A fitted model's guesses for known or invented materials (not simulated directly):

- Al2GaSc2 (Cmmm): ML-r²SCAN (remark: probably metallic, and in good metals electrons carry most of the heat) minimum lattice thermal conductivity 1.2 W/(m K)
- CuSnGeS4 (Imma): ML-r²SCAN elastic constant (C12) 43 GPa
- LiNa2BF6 (Fm-3m): ML-r²SCAN Debye temperature of the mean phonon frequency 679 K
- TaMg2N3 (Cmc21): ML-r²SCAN predicted least direct gap slope with log volume -0.7 eV